Surrogate-model predictions

MgWO4(010) with an Au(111) overlayer / ML-r2SCAN+rVV10 (remark: this method failed a lab check: work of separation) / work of separation (WoS) 0.47 J/m2
c-BN(100) with a Ta(100) overlayer / ML-r2SCAN+rVV10 (remark: this method failed a lab check: work of separation) / work of separation (WoS) 3.88 J/m2
Pmc21 AlGaN2(100) [wurtzite (11-20)] on Fdd2 Ag2O3(010) / ML-r2SCAN+rVV10 / work of separation (WoS) 3.4 J/m2
HfIr3(111) with a Co2Si(001) overlayer / ML-r2SCAN+rVV10 / work of separation (WoS) 4.73 J/m2
SrCO3(101) with a Ni2Ge(001) overlayer / ML-r2SCAN+rVV10 (remark: this method failed a lab check: work of separation) / work of separation (WoS) 0.91 J/m2
Sr2NBr(10-11) with a LiCl(100) overlayer / ML-r2SCAN+rVV10 / work of separation (WoS) 0.38 J/m2
V3Sb(110) with a ZrSiSe(001) overlayer / ML-r2SCAN+rVV10 / work of separation (WoS) 2.15 J/m2
SnS2(0001) with a TbHg(100) overlayer / ML-r2SCAN+rVV10 (remark: this method failed a lab check: work of separation) / work of separation (WoS) 4.28 J/m2
ErAs(100) with an AlB2-type YSi2(10-11) overlayer / ML-r2SCAN+rVV10 / work of separation (WoS) 1.08 J/m2
PbBrF(001) with a HfTe3(001) overlayer / ML-r2SCAN+rVV10 (remark: this method failed a lab check: work of separation) / work of separation (WoS) 0.21 J/m2
TiSi2(111) [Fddd] with a SiTe2(01-11) overlayer / ML-r2SCAN+rVV10 / work of separation (WoS) 1.05 J/m2
P3121 Te(10-10) on Cmc21 Al4CO4(010) / ML-r2SCAN+rVV10 / work of separation (WoS) 0.37 J/m2
Zn(0001) on B-ended TaB2(0001) (aluminium diboride structure) / ML-r2SCAN+rVV10 (remark: this method has passed no lab check, and failed one on pairs that react) / interfacial cleavage energy 1.61 J/m2
monoclinic ZrO2(111) with a Nb2O5(111) overlayer / ML-r2SCAN+rVV10 / work of separation (WoS) 1.44 J/m2
AgScO2(0001) with a SrPd5(10-10) overlayer / ML-r2SCAN+rVV10 (remark: this method failed a lab check: work of separation) / work of separation (WoS) 2.24 J/m2
Ru(0001) with an InTe(111) overlayer / ML-r2SCAN+rVV10 / work of separation (WoS) 2.08 J/m2